Output of a DFT surrogate for materials that may not exist:

[ML-r2SCAN shifted to the HSE06 gap] Ga4Al2O9 in P-3c1: zero-frequency electronic refractive index = 1.9
[ML-r2SCAN+rVV10 shifted to the HSE06 gap] F10H8N6Se2Mg in Cmce: zero-frequency electronic refractive index = 1.6